{"formula": "monoclinic Nb3Co3Si3GeC", "sg": "P2_1/c", "case": "Ge/Co site exchange, charge: 0", "xc": "ML-r²SCAN", "antisite pair formation energy (nearby sites) [eV]": 2.7}
{"formula": "CrAl12", "sg": "Im-3", "case": "Al and Cr on each other's sites, charge: 0", "xc": "ML-r²SCAN", "antisite pair formation energy (nearby sites) [eV]": 1.5}